Estimated by a model fitted to DFT

Calculations on the V_C-K_i pair in 4H-SiC with ML-predicted HSE06 yield a binding energy (positive if they attract) (v_C(+1) + K_i(+1) → v_C–K_i(+2)) of 0.63 eV.